Throughout this document, values are a machine-learned model's estimates of what the named functional would produce, not calculations or measurements. Some random noise has been added.

Within the ML-HSE approximation, the binding energy for neutral pair from neutral constituents (positive = bound) for the (Auᵢ–Cuᵢ) defect complex in sinoite (disilicon dinitride oxide) takes the value 3.13 eV.
As for TiN(110) covered first with 2.3 atoms of hydrogen per square nanometre and then with Pd(111) (remark: this method has passed no lab check, and failed one on pairs that react), the film-substrate work of separation (including relaxation, with the impurity remaining on the surface where it is more stable) with ML-r²SCAN+rVV10 comes out at 3.2 J m-2.
For indium-site nickel adjacent to a chlorine interstitial in CuAu-I ordered InGaAs2 (ordered alloy structure), ML-HSE gives the pair binding energy (positive means attraction) for neutral defects as about 0.5 eV.
According to ML-r²SCAN, the relaxed adhesion energy (work per area to split the interface, minimized over which surface keeps the impurity) for Ir(111) on Pt-terminated PtCoO2(0001) with 10.4 atoms/nm² of carbon where the two meet (remark: not checked against measurements) equals 4.3 J m-2.
